a (102)-oriented tetragonal Cd<sub>4</sub>Te<sub>3</sub>S surface (I-42m) was studied in ML-r2SCAN+rVV10, where its ionization potential equals 5.71 eV.

Within ML-r2SCAN+rVV10, the (112) surface of Ag5AlCl8 (I-4m2) is found to have an ionization potential of 6.65 eV.

Within ML-r2SCAN+rVV10, a (100)-oriented cubic Rh(HF<sub>2</sub>)<sub>3</sub> surface (Im-3) is found to have an ionization potential of 7.76 eV.

a (100)-oriented cubic GaAl<sub>26</sub>P<sub>27</sub> surface (F-43m) was studied in ML-r²SCAN, where its ionization potential equals 5.68 eV.

Within ML-r²SCAN, a (110)-oriented cubic indium phosphide surface (F-43m) is found to have an ionization potential of 5.38 eV.

Within ML-r²SCAN, a (010)-oriented monoclinic ZnTeW<sub>2</sub>O<sub>6</sub> surface (C2/c) is found to have an ionization potential of 6.20 eV.

a (01-12)-oriented rhombohedral zinc thioaluminate surface (R3) was studied in ML-r²SCAN, where its ionization potential equals 6.55 eV.

Within ML-r2SCAN+rVV10, the (01-15) surface of AgInSe2 (R-3m) is found to have an ionization potential of 5.30 eV.